# Neural-network predictions for materials that may not exist

| Compound | Theory | Remark | Static dielectric constant |
|---|---|---|---|
| tantalum titanium oxide glass (Ti/(Ta+Ti) = 0.17) | ML-r2SCAN | a learned potential made the glass | 20.6 |
| bismuth niobium lead oxide glass (Nb/(Bi+Nb+Pb) = 0.1, Pb/(Bi+Nb+Pb) = 0.07) | ML-r2SCAN | a learned potential made the glass | 26.9 |
| amorphous Si55Zr30Sn15 oxide | ML-r2SCAN | a learned potential made the glass | 8.5 |
| amorphous Sn64Al19Ge17 oxide | ML-r2SCAN | a learned potential made the glass | 12.8 |
| hafnium silicon lanthanum zirconium oxide glass (Si/(Hf+Si+La+Zr) = 0.18, La/(Hf+Si+La+Zr) = 0.15, Zr/(Hf+Si+La+Zr) = 0.08) | ML-r2SCAN | a learned potential made the glass | 17.0 |
| scandium tungsten oxide glass (W/(Sc+W) = 0.38) | ML-r2SCAN | a learned potential made the glass | 16.0 |
| AlSiHfZrON glass (22 at.% Al, 9.1 at.% Si, 3.8 at.% Hf, 3 at.% Zr, 56.5 at.% O and 5.6 at.% N) | ML-r2SCAN | a learned potential made the glass | 9.5 |
| hafnium indium tantalum oxide glass (In/(Hf+In+Ta) = 0.28, Ta/(Hf+In+Ta) = 0.05) | ML-r2SCAN | a learned potential made the glass | 18.5 |
| niobium zirconium oxide glass (Zr/(Nb+Zr) = 0.49) | ML-r2SCAN | a learned potential made the glass | 23.5 |
| amorphous B52Te27Y21 oxide | ML-r2SCAN | a learned potential made the glass | 10.7 |
| HfSiAlON glass (23.8 at.% Hf, 8.3 at.% Si, 7.5 at.% Al, 30.2 at.% O and 30.2 at.% N) | ML-r2SCAN | a learned potential made the glass | 17.7 |
| tantalum bismuth zirconium calcium oxide glass (Bi/(Ta+Bi+Zr+Ca) = 0.22, Zr/(Ta+Bi+Zr+Ca) = 0.16, Ca/(Ta+Bi+Zr+Ca) = 0.06) | ML-r2SCAN | a learned potential made the glass | 21.8 |
| amorphous Si72Y19W9 oxynitride with 50% N | ML-r2SCAN | a learned potential made the glass | 10.2 |
| amorphous B39Al35Si26 oxynitride with 44% N | ML-r2SCAN | a learned potential made the glass | 6.70 |
| tin aluminum zinc oxide glass (Al/(Sn+Al+Zn) = 0.23, Zn/(Sn+Al+Zn) = 0.08) | ML-r2SCAN | a learned potential made the glass | 13.5 |
| tungsten silicon oxide glass (Si/(W+Si) = 0.4) | ML-r2SCAN | a learned potential made the glass | 7.27 |
| Zn–Ge–Sb–Te glass (51 at.% Zn, 21 at.% Ge, 4 at.% Sb and 24 at.% Te) | ML-r2SCAN | a learned potential made the glass | 19.3 |
| Nb–Al–Se–S glass (17 at.% Nb, 3 at.% Al, 62 at.% Se and 18 at.% S) | ML-r2SCAN | a learned potential made the glass | 11.3 |
| scandium titanium oxide glass (Ti/(Sc+Ti) = 0.3) | ML-r2SCAN | a learned potential made the glass | 23.3 |
| yttrium phosphorus aluminum oxide glass (P/(Y+P+Al) = 0.24, Al/(Y+P+Al) = 0.08) | ML-r2SCAN | a learned potential made the glass | 13.6 |
| Si–Te–Se glass (31 at.% Si, 26 at.% Te and 43 at.% Se) | ML-r2SCAN | a learned potential made the glass | 7.32 |
| amorphous Ge38As2Te60 | ML-r2SCAN | a learned potential made the glass | 29.2 |
| amorphous Zr50Ca36Ta14 oxide | ML-r2SCAN | a learned potential made the glass | 19.1 |
| amorphous As8In26S66 | ML-r2SCAN | a learned potential made the glass | 14.0 |
| niobium silicon oxide glass (Si/(Nb+Si) = 0.25) | ML-r2SCAN | a learned potential made the glass | 15.6 |
| calcium aluminum niobium boron oxide glass (Al/(Ca+Al+Nb+B) = 0.29, Nb/(Ca+Al+Nb+B) = 0.21, B/(Ca+Al+Nb+B) = 0.18) | ML-r2SCAN | a learned potential made the glass | 11.4 |
| amorphous Si50B32Al18 oxide | ML-r2SCAN | a learned potential made the glass | 4.08 |
| SiLaAlON glass (24 at.% Si, 12.4 at.% La, 1.1 at.% Al, 50.6 at.% O and 11.9 at.% N) | ML-r2SCAN | a learned potential made the glass | 11.9 |
| lanthanum aluminum oxide glass (La₀.₆₇Al₀.₃₃O₁.₅) | ML-r2SCAN | a learned potential made the glass | 20.6 |
| amorphous La56Hf23Zr17Si4 oxide | ML-r2SCAN | a learned potential made the glass | 23.2 |
| amorphous Te83Pd17 oxide | ML-r2SCAN | a learned potential made the glass | 22.7 |
| barium silicon oxide glass (Si/(Ba+Si) = 0.47) | ML-r2SCAN | a learned potential made the glass | 11.2 |